At the ML-r²SCAN with HSE06 band edges level, TaNi2Ga on ZnO(0001) (remark: this method failed a lab check) shows an n-SBH of -0.74 eV.
At the ML-r²SCAN level, orthorhombic W3Rh2O12(1 0 0) (space group Cmm2) shows a γ_surf of 0.92 J m⁻².
According to ML-r²SCAN+rVV10 with HSE06 band edges, Fddd TiSi2(001) on R-3m BaNiF6(11-20) (remark: this method failed a lab check) has an n-SBH of 0.51 eV.
At the ML-r²SCAN level, tetragonal InTm6B3O14 (space group I41md) (300 K) shows an isotopically pure lattice thermal conductivity of 1.68 W/mK.
At the ML model of the study of adsorption in HSE06 (starting from r²SCAN's structures) level, orthorhombic CoIrB(0 1 0) (space group Fdd2) shows a H adsorption energy (HSE06) of -0.76 eV.
At the ML-r²SCAN+rVV10 level, the Pm-3m Ca3SnO (100)/P4/nmm SmSF (001) interface (remark: this method failed a lab check) shows a separation work of 0.95 J m⁻².
At the ML-r²SCAN+rVV10 with HSE06 band edges level, a N substitutional on P in tetragonal In2AgPSe2 (space group I-4m2) (under the most favorable growth conditions for the defect) (remark: further charges may be stable) shows a midgap formation energy of 2.37 eV.
According to ML-r²SCAN with hybrid band edges, amorphous Ta0.6Tb0.4O2.1 in contact with 4H-SiC (remark: a learned potential made the glass; this method failed a lab check; 4f levels left out) has a band offset CBM(Ta0.6Tb0.4O2.1) − CBM(4H-SiC) of 0.31 eV.
At the ML-r²SCAN+rVV10 level, orthorhombic Au2YNaAs2 (space group Pnnm) shows a ħω_p of 0.95 eV.
According to ML-r²SCAN+U, orthorhombic MnLa3O6 (space group Cmc21) has a CBM effective mass of 13.9 m_0.
According to ML-HSE06, triclinic InPa2ScO8 (space group P-1) has an ε_∞ of 4.64.
According to ML-r²SCAN, monoclinic PtRh6Ga2 (space group C2/m) has a ħω_p of 3.51 eV.
At the ML-r²SCAN+rVV10 with HSE06 band edges level, Pbca PdS2 (001) with a Fm-3m LaMg3 (100) overlayer (remark: this method failed a lab check) shows an n-SBH of 0.35 eV.
According to ML-r²SCAN, triclinic tellurium trioxide (TeO3) (space group P-1) has an ε_∞ of 4.00.
At the ML-r²SCAN level, Zn3Sn on amorphous ZrO2 (remark: a learned potential made the glass) shows an unrelaxed interfacial separation energy per unit area of 0.64 J m⁻².
At the ML-r²SCAN+rVV10 level, tetragonal Al2ZnSrS5 (space group I4/mcm) (temperature: 300) shows an isotopically pure average lattice thermal conductivity at 300 K (r2SCAN, BTE) of 1.84 W/mK.
According to ML-r²SCAN+rVV10 with HSE06 band edges, the CoSi2 (111)/1L BiOI junction (remark: this method failed a lab check) has an n-SBH of 0.06 eV.
According to ML-r²SCAN+rVV10, the F-43m ZnSe (111)A/R-3m SnSb2Te4 (0001) interface (remark: this method failed a lab check) has a separation work of 0.38 J m⁻².
According to ML-r²SCAN+U+rVV10, monoclinic AlCr2O10N (space group C2/m) has an effective mass of holes of 4.6 m_0.
At the ML-HSE06 level, S on the W site in trigonal ordered WSe1.5S0.5 (space group P3m1) (remark: further charges may be stable) shows a (0/−) CTL above the VBM of 0.90 eV.
According to ML-HSE06, amorphous As33Si18Ge9Se32Te8 (remark: a learned potential made the glass) has a predicted energy gap excluding band tails of 1.96 eV.
According to ML-r²SCAN, hexagonal Pt8K2Cs(10-10) (space group P63/mmc) has an E_vac − E_F of 2.84 eV.
At the ML-r²SCAN+rVV10 level, the Zn (0001)/1L GaTe junction shows an unrelaxed separation energy per unit area of 0.35 J m⁻².
At the ML-r²SCAN+rVV10 level, amorphous Ta41Hf37Al22 oxide (remark: a learned potential made the glass) shows a mass density of 7.64 g/cm3.